Calculated results with some random noise added

formula; space group; case; theory; remark; result
monoclinic Ga2O3; -; In occupying one Ga site paired with Be at a site normally held by Ga at nearest-neighbour distance; approximate HSE06; -; E_C − ε(+1/0) 3.38 eV
4H-SiC; P63mc; Sc_Si-Si_C complex; approximate HSE06; -; +3/+1 thermodynamic level below the CBM 1.89 eV
wurtzite AlN; -; C_N-Ge_Al complex; approximate HSE06; -; +1/0 thermodynamic level below the CBM 4.79 eV
B4 ZnO; -; first-neighbour pair formed by substitutional N on the O site and the S-on-O substitution; approximate HSE06; N_O–S_O can rearrange into a lower defect; energy of the 0/-1 transition below the conduction band bottom 0.46 eV